formula, space group, case, theory, remark, result
AlNO4, Cmme, -, ML-r2SCAN+rVV10, -, enthalpy of formation -1.4 eV/atom
O14S3Ta2, Pna21, -, ML-r²SCAN, -, "isotropic average of the lattice thermal conductivity tensor at 300 K without isotopic disorder (phonon Boltzmann equation, r2SCAN meta-GGA) 0.9 W m-1 K-1"
amorphous Ca40N24Si14H22 at 2.419 g/cm³, -, -, ML-r2SCAN+rVV10, a learned potential made the glass, E-modulus 74 GPa
CuHf3Pd8, P1, -, ML-r²SCAN, -, predicted band gap 0.0 eV
Nb3O9Sc, P21/m, "(10-2) facet, from the bulk band edges", ML-HSE06, -, ionisation energy 8.9 eV
amorphous Ge0.39Si0.1Se0.51, -, -, an ML model of a learned potential, -, ρ_mass 4.3 g/cc
Cs8Sr6Lu6SnTe7O42, R-3, -, ML-HSE06, -, predicted band gap 3.9 eV
ZnSc3InGa4TiO15, P21, -, ML-HSE06, -, predicted band gap 4.4 eV